Estimated by a model fitted to DFT

We ran estimated HSE06 on a complex of a Mg_Y substitution and a Cl atom at an interstitial site in cubic Y2O3 (Ia-3) and found that its complex binding energy, Mg_Y(0) + Cl_i(+1) → Mg_Y–Cl_i(+1) is 1.13 eV.